Estimated by a model fitted to DFT

## GaN, (Be<sub>i</sub>–Li<sub>i</sub>) defect complex
estimated HSE06 results
association energy (E<sub>F</sub> at the CBM, > 0 is attractive): -0.13 eV

## monoclinic HfO2 [P21/c], As on Hf's site next to La on Hf's site
ML-estimated HSE06 results
association energy (As<sub>Hf</sub> (q = -3) + La<sub>Hf</sub> (q = -1) -> (As<sub>Hf</sub>–La<sub>Hf</sub>) (q = -4), > 0 is attractive): -0.19 eV

## zincblende SiC, (Cu<sub>i</sub>–K<sub>i</sub>) defect complex
estimated HSE06 results
association energy (Cu<sub>i</sub> (q = -1) + K<sub>i</sub> (q = +1) -> (Cu<sub>i</sub>–K<sub>i</sub>) (q = 0), > 0 is attractive): 0.89 eV

## α-Al<sub>2</sub>O<sub>3</sub> [R-3c, no. 167], (Sr<sub>Al</sub>–Li<sub>i</sub>) defect complex
ML-HSE06 results
association energy (Sr<sub>Al</sub> (q = -1) + Li<sub>i</sub> (q = +1) -> (Sr<sub>Al</sub>–Li<sub>i</sub>) (q = 0), > 0 is attractive): 0.64 eV